# Neural-network predictions for materials that may not exist

When Mn3VCrB5 (P2) is calculated with ML-r2SCAN, the single-crystal elastic constant C33 is 497 GPa.
When InPd3Nb8 (P4/mmm) is calculated with ML-r2SCAN, the Fermi-surface rms average of vF is 4.07 ×10⁵ m/s.